Values estimated by a neural network for known or invented materials (not first-principles results).

ML-r2SCAN gives SnHgCu₂TeSe₃ (Cm) a luminous transmittance of a 10 nm thick film of 50.2 %.
ML-r²SCAN+rVV10 gives GaInTiTe3 (C2/m) a luminous transmittance of a 10 nm thick film of 30.7 %.
ML-r2SCAN predicts that AlTcAs (Cmcm) has a luminous transmittance of a 10 nm thick film of 28.4 %.
ML-r2SCAN predicts that Co₂ZnLu (Cmcm) has a luminous transmittance of a 10 nm thick film of 21.4 %.
ML-r²SCAN+rVV10 gives Bi₄PtMg₅ (C2/m) a luminous transmittance of a 10 nm thick film of 24.5 %.
ML-r2SCAN gives In₃MgY₄ (I4/mmm) a luminous transmittance of a 10 nm thick film of 20.4 %.
ML-r2SCAN predicts that RhSrSi₂ (Cmcm) has a luminous transmittance of a 10 nm thick film of 45.0 %.
ML-r2SCAN gives HfMnB2 (Pnnm) a luminous transmittance of a 10 nm thick film of 24.4 %.
ML-r2SCAN gives Pd₆Sn₄Cu₃Dy₂ (P-4m2) a luminous transmittance of a 10 nm thick film of 39.2 %.
ML-r²SCAN+rVV10 predicts that Rh3NiTe8 (C2/m) has a luminous transmittance of a 10 nm thick film of 22.3 %.
ML-r2SCAN gives Al₂Zr₉Re (P4/mmm) a luminous transmittance of a 10 nm thick film of 19.5 %.
ML-r2SCAN predicts that IrBiZr₉C₂ (Cmcm) has a luminous transmittance of a 10 nm thick film of 26.2 %.
ML-r2SCAN predicts that Pt2Ru2Rh (C2/m) has a luminous transmittance of a 10 nm thick film of 9.2 %.
ML-r2SCAN gives Zn₂FePt₃ (P-3m1) a luminous transmittance of a 10 nm thick film of 27.2 %.
ML-r2SCAN predicts that Te₂Co₂Ga (P4/mbm) has a luminous transmittance of a 10 nm thick film of 22.5 %.
ML-r2SCAN gives GaSc₅Ge₂ (I4/mcm) a luminous transmittance of a 10 nm thick film of 34.6 %.